Approximate values from a learned model for materials that may not exist

Crystal  Space group  System  Functional  Remark  Result
monoclinic TlNiBiMoF11  C2/c, no. 15  (001)-oriented surface, from the bulk band edges  ML-r2SCAN+U  -  ionization potential 6.61 eV
hexagonal Ta5VN6  P-6m2, no. 187  neutral Va_N, N-rich  ML-DFT-r2SCAN  -  formation enthalpy 3.38 eV
niobium diboride (10-11) on top of PtFeO2(01-12) (R-3m), fit 2  -  -  ML-r2SCAN+rVV10  this method failed a lab check  work of separation (WoS) 2.18 J/m²
melt-quenched amorphous SiSeS (atomic ratio Si:Se:S = 33:50:17)  -  -  ML-r2SCAN+rVV10  a learned potential made the glass  ΔE_form -0.43 eV per atom
tetragonal Ba2MgZn3Ga4  P-4m2, no. 115  -  ML-DFT-r2SCAN  -  E_form -0.37 eV per atom
Zn6Rh7Al16  Fm-3m  -  ML-DFT-r2SCAN  -  bulk resistivity at room temperature 52 μΩ·cm
melt-quenched amorphous B28Y10Al2O60  -  -  ML-r2SCAN+rVV10  a learned potential made the glass  elastic modulus (E) 73 GPa
β-AlxIn1−xGaO3 (x = 0.75)/β-Al1.5In0.25Ga0.25O3 heterojunction on β-Ga2O3(001)  -  -  an ML model of a dielectric-dependent hybrid+SOC  this method failed a lab check  valence band step from β-Al1.5In0.25Ga0.25O3 to β-Al0.75In0.25GaO3 0.27 eV